According to ML-r²SCAN, Dy4AlCu2S4 [Immm] has a F<sub>vib</sub>(600 K) of -151 meV atom⁻¹. At the ML-r²SCAN level, Pd<sub>5</sub>AlIn [P2/c] (remark: probably metallic, and in good metals electrons carry most of the heat) shows a κ<sub>ph</sub>,min of 0.794 W/(m K). At the ML-r²SCAN level, Sc<sub>2</sub>Au<sub>5</sub>Sn [Pbam] shows an optical reflectivity R at 550 nm of 56.6 %. According to ML-r2SCAN with HSE06's shift, amorphous SiO<sub>2</sub>-La<sub>2</sub>O<sub>3</sub>-Bi<sub>2</sub>O<sub>3</sub>-K<sub>2</sub>O (molar ratio 81:8.3:7.1:3.6) (remark: a learned potential made the glass; this method failed a lab check) has a n (λ = 633 nm) of 1.670. At the ML-r²SCAN level, Sr<sub>4</sub>Ca<sub>10</sub>Ga<sub>7</sub>Bi<sub>3</sub> [Pbam] shows an optical reflectivity R at 633 nm of 47.3 %. At the ML-r2SCAN+rVV10 with HSE06 band edges level, S incorporated on the O sublattice in C<sub>16</sub>H<sub>12</sub>K<sub>2</sub>O<sub>6</sub> [P2<sub>1</sub>/c] (remark: further charges may be stable) shows a trap depth E<sub>c</sub> − E<sub>t</sub> (-1/0) of 0.17 eV. According to ML-r²SCAN, TiPdZnGe<sub>2</sub> [I-4m2] has an interband part of Im ε(ω) at a photon energy of 0.5 eV of 47. At the ML-r2SCAN+U level, Rh<sub>12</sub>IrO<sub>20</sub> [I23] shows a C11 of 337 GPa.